Output of a DFT surrogate for real and hypothetical materials (not simulated directly):

ML-r2SCAN+rVV10 with HSE06 band edges predicts that Cu3Au(111) on SrMoO4(112) (scheelite structure) has a Schottky barrier to the conduction band of 1.23 eV. ML-RPBE gives Os₂FeAl(0001) surface (P3̄m1, #164) a RPBE adsorption energy of H of -0.46 eV. ML-r2SCAN gives a-SiO₂/(Ga,Cs)Ox/a-HfO₂ (Ga:Cs = 50:50 in the interlayer) (remark: a learned potential made the glass; this method failed a lab check; the HfO2 is largely crystalline) a ΔVth of -1.071 V. ML-r2SCAN predicts that ScV₂O₆ (Pc, #7) has a direction-averaged coefficient of linear thermal expansion (CLTE) at 300 K of 7.3 ×10⁻⁶ K⁻¹.